Estimates, from a fitted model

Each compound, then its ML-estimated elastic constant C44 [GPa]
Mg₅PtYb = 28.3
Sn₀.₁₅Mg₀.₈₅ = 17.5
MnGeCu₂ = 69